Estimates, from a fitted model

For each compound: ML-estimated band-gap energy [eV]; ML-estimated Debye temperature [K]; ML-estimated bulk modulus [GPa]
In2Si1.94Sn0.06O7 (C2/m) = 5.1 527 170
Li1.96K0.04PtO3 = 2.2 384 110
Ge4Te2.85Se0.15O (R3m) = 0.80 200 34
Si0.046Ge0.945Sn0.0054Ta0.0036 = 0.69 353 73
Al0.8Ga1.2GePbSe6 = 2.0 193 33
In3AgSe5 = 1.2 178 35
CsNdCdSe3 = 2.5 163 24
CsHoSe2 = 3.0 204 40